formula, functional, remark, n-type SBH [eV]
Fe (110)/monolayer phosphorene contact, ML-r²SCAN+rVV10 with HSE06 band edges, this method failed a lab check, 0.60